Machine-learning estimates for possibly hypothetical materials (not calculations)

According to ML-r²SCAN, the C_Ti–Ti_C double antisite in ordered Ti2Sn0.5Ge0.5C [P-6m2] (charge: 0) has an antisite pair formation energy (nearby sites) of 9.45 eV.